Sb5Te3Rh6Au (P-6m2) by ML-DFT-r2SCAN -> c_v at 298 K 0.200 kJ/(kg K)
In4SnO7 (Pmn21) by ML-r2SCAN shifted to the HSE06 gap -> estimated absorption threshold measured from the band-gap energy 0.603 eV